At the ML-r²SCAN+rVV10 level, amorphous 76.8SiO₂-8.1Y₂O₃-15.1TiO₂ (mol%) (remark: a learned potential made the glass) shows a mean coordination of the cations of 4.44.

At the ML-r²SCAN+rVV10 level, amorphous 70.1ZrO₂-23.4La₂O₃-6.5Al₂O₃ (mol%) (remark: a learned potential made the glass) shows a mean coordination of the cations of 6.41.

At the ML-r²SCAN+rVV10 level, amorphous 61.1SiO₂-22.2Al₂O₃-16.7P₂O₅ (mol%) (remark: a learned potential made the glass) shows a mean coordination of the cations of 4.06.

According to ML-r²SCAN+rVV10, amorphous Sb41Mo26Zn21Sr12 oxide (remark: a learned potential made the glass) has a mean coordination of the cations of 5.26.

At the ML-r²SCAN+rVV10 level, amorphous 92.5ZrO₂-7.5Al₂O₃ (mol%) (remark: a learned potential made the glass) shows a mean coordination of the cations of 6.30.

At the ML-r²SCAN+rVV10 level, amorphous Zr69Al27Ca4 oxide (remark: a learned potential made the glass) shows a mean coordination of the cations of 6.02.

At the ML-r²SCAN+rVV10 level, amorphous Ta63Hf24Al13 oxide (remark: a learned potential made the glass) shows a mean coordination of the cations of 5.68.

At the ML-r²SCAN+rVV10 level, amorphous 45.1In₂O₃-49.6CaO-5.3P₂O₅ (mol%) (remark: a learned potential made the glass) shows a mean coordination of the cations of 5.48.

At the ML-r²SCAN+rVV10 level, amorphous 51ZnO-17.6In₂O₃-13.1Ga₂O₃-18.3SnO₂ (mol%) (remark: a learned potential made the glass) shows a mean coordination of the cations of 4.93.

According to ML-r²SCAN+rVV10, amorphous 57Lu₂O₃·43Al₂O₃ (remark: a learned potential made the glass) has a mean coordination of the cations of 5.35.

At the ML-r²SCAN+rVV10 level, amorphous 56.7In₂O₃-35.6Ga₂O₃-7.7ZrO₂ (mol%) (remark: a learned potential made the glass) shows a mean coordination of the cations of 5.28.

At the ML-r²SCAN+rVV10 level, amorphous Cu36Si29Ti27Zr8 oxide (remark: a learned potential made the glass) shows a mean coordination of the cations of 4.75.

At the ML-r²SCAN+rVV10 level, amorphous 79BaO-21GeO₂ (mol%) (remark: a learned potential made the glass) shows a mean coordination of the cations of 5.76.

At the ML-r²SCAN+rVV10 level, amorphous SiMgOxNy (Si:Mg = 85:15, O:N = 93:7) (remark: a learned potential made the glass) shows a mean coordination of the cations of 4.06.

According to ML-r²SCAN+rVV10, amorphous 52.4GeO₂-40.6ZnO-7La₂O₃ (mol%) (remark: a learned potential made the glass) has a mean coordination of the cations of 4.73.

According to ML-r²SCAN+rVV10, amorphous Al₀.₇₈La₀.₁₇Ba₀.₀₅O₀.₈₆₅N₀.₄₀₇ (remark: a learned potential made the glass) has a mean coordination of the cations of 4.76.

At the ML-r²SCAN+rVV10 level, amorphous Si₀.₅₄Sr₀.₃₃B₀.₀₉Al₀.₀₄O₀.₇₈₆N₀.₅₄₆ (remark: a learned potential made the glass) shows a mean coordination of the cations of 4.79.

According to ML-r²SCAN+rVV10, amorphous Ta₀.₅₁In₀.₃₉Al₀.₁O₁.₆₁₆N₀.₂₆₃ (remark: a learned potential made the glass) has a mean coordination of the cations of 5.51.

At the ML-r²SCAN+rVV10 level, amorphous 81.7SiO₂-13.6CaO-4.7La₂O₃ (mol%) (remark: a learned potential made the glass) shows a mean coordination of the cations of 4.48.

At the ML-r²SCAN+rVV10 level, amorphous 70Al₂O₃·19Sc₂O₃·11Lu₂O₃ (remark: a learned potential made the glass) shows a mean coordination of the cations of 4.97.

At the ML-r²SCAN+rVV10 level, amorphous 42.9Al₂O₃-30SiO₂-15.7HfO₂-11.4TiO₂ (mol%) (remark: a learned potential made the glass) shows a mean coordination of the cations of 4.72.

According to ML-r²SCAN+rVV10, amorphous 66.7SiO₂-29.3Ga₂O₃-4Ta₂O₅ (mol%) (remark: a learned potential made the glass) has a mean coordination of the cations of 4.18.

According to ML-r²SCAN+rVV10, amorphous 73.4SiO₂-16.5Al₂O₃-10.1Y₂O₃ (mol%) (remark: a learned potential made the glass) has a mean coordination of the cations of 4.45.

According to ML-r²SCAN+rVV10, amorphous Si39Ga38Zr23 oxide (remark: a learned potential made the glass) has a mean coordination of the cations of 4.62.

According to ML-r²SCAN+rVV10, amorphous Sc51Y40Al9 oxide (remark: a learned potential made the glass) has a mean coordination of the cations of 5.90.

According to ML-r²SCAN+rVV10, amorphous 57.5Ta₂O₅-22MgO-20.5HfO₂ (mol%) (remark: a learned potential made the glass) has a mean coordination of the cations of 5.71.

According to ML-r²SCAN+rVV10, amorphous Ge90Ti10 oxide (remark: a learned potential made the glass) has a mean coordination of the cations of 4.09.

At the ML-r²SCAN+rVV10 level, amorphous Nb55La24Al11Bi10 oxide (remark: a learned potential made the glass) shows a mean coordination of the cations of 6.00.

According to ML-r²SCAN+rVV10, amorphous 46Sc₂O₃-54GeO₂ (mol%) (remark: a learned potential made the glass) has a mean coordination of the cations of 5.41.

At the ML-r²SCAN+rVV10 level, amorphous As69Al31 oxynitride with 24% N (remark: a learned potential made the glass) shows a mean coordination of the cations of 4.38.

According to ML-r²SCAN+rVV10, amorphous B54Si31La15 oxynitride with 12% N (remark: a learned potential made the glass) has a mean coordination of the cations of 3.96.

At the ML-r²SCAN+rVV10 level, amorphous 62TiO₂·38GeO₂ (remark: a learned potential made the glass) shows a mean coordination of the cations of 4.98.